Values estimated by a neural network for known or invented materials:

ML-r²SCAN predicts that orthorhombic Sr4N2S [Cmcm] has a static εr of 26.4.
ML-r²SCAN predicts that rhombohedral NiCaO2 [R-3m] has a static εr of 13.4.
ML-HSEsol predicts that monoclinic Sc2Be6Te3Se4S2 [C2/c] has a static εr of 11.1.
ML-r2SCAN and r2SCAN+rVV10 predicts that Sb2O3 [P3121] has a static εr of 12.9.